Q: What does ML-r2SCAN give for Gd4Si2O7Se3 in I4_1/amd, #141?
A: The hole effective mass mh* is 1.52 m₀.

Q: What does ML-r2SCAN+rVV10 give for Pm-3m Pd3Sn(100) on Pm-3m BaSnO3(110), fit 2 (remark: this method failed a lab check)?
A: The interfacial work of separation is 1.65 J m⁻².

Q: What does ML-HSE06 give for HfTi7Zn16Te32 in Ama2, #40?
A: The predicted bandgap energy is 1.30 eV.

Q: What does ML-HSE06 + spin-orbit coupling give for an Al0.1875Ga0.8125As0.9375Sb0.0625/AlP0.3125As0.6875 heterostructure, (001) orientation, at the in-plane lattice constant of In0.125Ga0.875As (remark: this method failed a lab check)?
A: The CBO (second layer relative to the first layer) is -0.12 eV.

Task: estimate the ML-r2SCAN+rVV10 result for La3RuTe2 in I4/mmm.
Answer: shear modulus 26.0 GPa

Q: What does ML-r2SCAN give for Sr2MgPd3Ge4 in P4mm?
A: The incompressibility is 79 GPa.

Task: estimate the ML-r2SCAN+rVV10 result for a neutral zinc vacancy (V_{Zn}) in Na2ZnSn2S6 in Fdd2, #43 (under zinc-rich conditions).
Answer: E_form 3.66 eV

Q: What does ML-r2SCAN give for a crystalline NiW gate electrode on a-HfO2, with 4.5 interfacial O atoms per nm² (remark: a learned potential made the glass; this method failed a lab check)?
A: The effective work function (EWF) is 4.56 eV.

Q: What does ML-r2SCAN+rVV10 with HSE06 band edges give for a B27-TiB(101)/cubic ZnSe(110) stack (remark: this method failed a lab check)?
A: The n-type SBH is 0.53 eV.

Q: What does ML-r2SCAN+rVV10 with HSE06 band edges give for P31c Si3N4(10-10) on P4mm PbTiO3(100), fit 2?
A: The VBO (film relative to the substrate) is 0.66 eV.

Task: estimate the ML-r2SCAN+rVV10 result for Be6AsP2N in Pm-3m, #221.
Answer: shear modulus 81 GPa

Task: estimate the ML-LDA result for trinickel aluminide (Ni3Al) in Pmma, #51.
Answer: E_form -0.44 eV/atom

Q: What does ML-r2SCAN+rVV10 with HSE06 band edges give for Fm-3m TiN(100) on I-4 ZnIn2Te4(100) (remark: this method failed a lab check)?
A: The n-type SBH is 0.76 eV.

Q: What does ML-r2SCAN+rVV10 with HSE06 band edges give for NiAl(110) on a rutile-type GeO2(100) substrate?
A: The n-type SBH is 0.01 eV.

Task: estimate the ML-r2SCAN+rVV10 result for monolayer MoSSe (Se side down) contacted by Cu3Au(111).
Answer: unrelaxed separation energy per unit area 0.75 J m⁻²

Q: What does ML-HSE06 + spin-orbit coupling give for an AlSb0.4375As0.5625/In0.625Al0.0625Ga0.3125As0.625P0.375 heterostructure, (001) orientation, at the in-plane lattice constant of In0.4375Al0.5625As (remark: this method failed a lab check)?
A: The VBO (first layer relative to the second layer) is 0.13 eV.

Q: What does ML-r2SCAN give for amorphous Ge80Cu20 oxide (remark: a learned potential made the glass)?
A: The low-frequency dielectric constant is 6.70.

Task: estimate the ML-r2SCAN with HSE06 band edges result for a nitrogen substitutional on selenium (N_{Se}) in GeIrSe in P2_1, #4 (in the growth regime where the defect forms most readily) (remark: further charges may be stable).
Answer: E_form (EF at midgap) 3.41 eV

Task: estimate the ML-r2SCAN result for SrCuWCO5F4 in P-1, #2 (at 300 kelvin).
Answer: isotope-pure lattice thermal conductivity (LTC) 1.30 W m-1 K-1

Q: What does ML-r2SCAN give for a neutral O vacancy in Gd2Ti2O5S2 in I4/mmm (O-rich)?
A: The E_form is 5.70 eV.

Q: What does ML-r2SCAN give for the (001) surface of Zn3Be in P4/mmm?
A: The γ_surf is 0.83 J m⁻².

Q: What does ML-HSE06 + spin-orbit coupling give for an In0.75Al0.125Ga0.125P/Ga0.5625In0.4375As heterostructure, (001) orientation, at the in-plane lattice constant of InAs0.125P0.875 (remark: this method failed a lab check)?
A: The VBO (first layer relative to the second layer) is -0.43 eV.

Q: What does ML-r2SCAN give for amorphous Mo32Si60O4H4 (at.%, density 1.671 g/cm³) (remark: a learned potential made the glass)?
A: The low-frequency dielectric constant is 15.2.

Q: What does ML-r2SCAN with HSE06 band edges give for a fluorine substitutional on oxygen (F_{O}) in alumotantite (aluminum tantalate) (in the growth regime where the defect forms most readily) (remark: further charges may be stable)?
A: The E_form (EF at midgap) is -1.07 eV.

Q: What does ML-r2SCAN with hybrid band edges give for AlGaAs2 with an a-Ga0.5Hf0.5O1.5N0.17 overlayer (remark: a learned potential made the glass; this method failed a lab check)?
A: The conduction band offset (CBO, the insulator relative to the semiconductor) is 0.50 eV.

Task: estimate the ML-r2SCAN result for Sc4Sb7PRu4 in P-3, #147 (remark: without LO-TO splitting).
Answer: ω_max(Γ) 325 1/cm

Q: What does ML-r2SCAN with HSE06's shift give for amorphous Si61Mg39 oxide (remark: a learned potential made the glass; this method failed a lab check)?
A: The predicted optical gap E_opt from Tauc extrapolation is 6.09 eV.

Q: What does ML-r2SCAN+rVV10 give for the (115) surface plane of Ti2Pt9Au in P4/mmm, #123?
A: The γ_surf is 2.13 J m⁻².

Task: estimate the ML-r2SCAN result for a crystalline HfNbN2 gate electrode on a-HfO2 (remark: a learned potential made the glass).
Answer: unrelaxed interfacial separation energy per unit area 1.28 J m⁻²

Q: What does ML-r2SCAN give for the (100) surface plane of zinc selenide (ZnSe) in P4_2/mnm, #136?
A: The IP is 6.10 eV.

Task: estimate the ML-HSE06 result for Th3RuTe2 in C2/m, #12.
Answer: predicted bandgap energy 0.00 eV

Q: What does ML-r2SCAN give for Y12Ga9NiAu2 in Ibam, #72?
A: The bare plasma frequency ωpl is 1.69 eV.